Surrogate-model predictions

At the ML-predicted r2SCAN+rVV10 level, tetragonal Pa(110) deposited on hexagonal ScTe(10$\bar{1}$0) shows a work of separation of 1.64 J/m². At the ML-predicted r2SCAN+rVV10 level, tetragonal Ta$_{5}$Ge$_{3}$(110) deposited on trigonal BeF$_{2}$(10$\bar{1}$0) (remark: this method failed a lab check: work of separation) shows a work of separation of 1.06 J/m². According to ML-predicted r2SCAN+rVV10, monoclinic Ga$_{2}$O$_{3}$(100) deposited on cubic RbCl(100) has a work of separation of 0.33 J/m². According to ML-predicted r2SCAN+rVV10, trigonal Sb$_{2}$Te(0001) deposited on orthorhombic Cr$_{3}$C(010) has a work of separation of 2.94 J/m². At the ML-predicted r2SCAN+rVV10 level, orthorhombic YGe(010) deposited on cubic TiC(100) shows a work of separation of 1.92 J/m². At the ML-predicted r2SCAN+rVV10 level, P-6m2 ZrTe(10-10) on Pnma GeSe(001) (remark: this method failed a lab check: work of separation) shows a work of separation of 0.39 J/m². At the ML-predicted r2SCAN+rVV10 level, tetragonal Ba$_{2}$HfS$_{4}$(110) deposited on cubic BN(110) shows a work of separation of 0.58 J/m². At the ML-predicted r2SCAN+rVV10 level, orthorhombic RuSb$_{2}$(101) deposited on tetragonal CaO$_{2}$(001) shows a work of separation of 1.55 J/m².